* Ca₆MoO₈ [Fm3̄m, cubic]: ML-DFT (r2SCAN) mean electron effective mass 4 electron masses
* TaCr₂ on AlP(110): ML-DFT (r2SCAN) interface energy 1.2 J/m²
* Mg₇As [P6̄m2, hexagonal]: ML-DFT (r2SCAN) predicted band gap 0.0 eV
* SmAgS₂ [P2₁/c, monoclinic]: ML-r2SCAN+rVV10 (remark: 4f levels left out) predicted band gap 1.6 eV
* MgNiO3 [P63/mmc]: ML-hybrid DFT (HSE06) electronic permittivity 5.8
* GeS2 [P-3m1]: ML-r2SCAN+rVV10 mean electron effective mass 0.4 electron masses
* C6H4BO2Br [C2/c], O migration by the vacancy mechanism, charge: -2, path: the easiest: ML-r2SCAN on a learned potential's paths migration barrier 1.4 eV
* AlTaS₂ [P6̄m2, hexagonal], neutral Al vacancy (VAl), aluminum chemical potential at its upper limit: ML-r2SCAN+rVV10 formation energy 0.2 eV
* CaRe₂O₈ (calcium perrhenate) [P3̄m1, trigonal]: ML-PBE0 static dielectric constant 5.0
* orthorhombic Mg₂SiO₄(101) on a hexagonal ZnO(101̄0) substrate: ML-r2SCAN+rVV10 with HSE06 band edges valence offset (film less substrate) -0.8 eV
* C₁₂H₁₀O₂S₂ (011) [P2₁/c, monoclinic]: ML-DFT (r2SCAN) ionization potential 5.2 eV
* LiNbO2 [R3m], C on O's site: ML-r2SCAN with HSE06 band edges (remark: further charges may be stable) transition level above valence band (+1/0) 0.4 eV
* Mg₄In₃Ag₂Te₈S [P1̄, triclinic], Ag-on-Mg antisite (AgMg), at the defect's most favorable μ limit: ML-r2SCAN+rVV10 with HSE06 band edges (remark: further charges may be stable) formation energy with Fermi level in mid gap 0.1 eV
* amorphous Hf78Te22 oxide: ML-r2SCAN+rVV10 (remark: a learned potential made the glass) density 8.3 g/cm³
* Cr on Si(110), with interfacial Ge: ML-DFT (r2SCAN) interface energy 1.0 J/m²
* amorphous Mo61Si25Al14 oxide: ML-DFT (r2SCAN) (remark: a learned potential made the glass) static dielectric constant 8
* V8C3N2 [C2/m]: ML-DFT-PBEsol bulk modulus 268 GPa
* Hf2Cu on O-terminated diamond(001): ML-DFT (r2SCAN) interface energy -5.7 J/m²
* BiOI monolayer/ZrSiS: ML-r2SCAN+rVV10 unrelaxed work of separation 0.3 J/m²
* Ba₅(LaO₃)₃(CN) [C222₁, orthorhombic], (001) face: ML-DFT (r2SCAN) surface energy 0.6 J/m²
* Sr2HfO4 [I4/mmm]: ML-DFT (r2SCAN) static dielectric constant 45
* interface between Fe(110) and Sc₂Si₂O₇(110): ML-r2SCAN+rVV10 (remark: this method failed a lab check) work of separation 1.2 J/m²
* Yb₂Cu₃Sb₅Se₃O₉ [I222, orthorhombic]: ML-DFT (r2SCAN) (remark: without LO-TO splitting) highest zone-center phonon frequency 648 cm⁻¹
* Cu2Ge2O5 [C2]: ML-r2SCAN+U+rVV10 shear modulus 21 GPa